formula & space group & system & functional & remark & result \\
\hline
Ca5P2 & C2/c & - & ML-r2SCAN+rVV10 & - & predicted band-gap energy 0.00 eV \\
CaY$_{10}$CoCu$_{3}$Ag$_{6}$ & P4/mmm & - & ML-DFT (r2SCAN) & - & resistivity ρ at 300 K 34.5 micro-ohm cm \\
AgCd2AlS4 & I-42m & Mg on Al's site & ML-hybrid DFT (HSE06) & further charges may be stable & acceptor ionization energy (0/-) 0.31 eV \\
O$_3$ScSe & Cmcm, no. 63 & - & ML-hybrid DFT (HSE06) & - & predicted band-gap energy 0.19 eV \\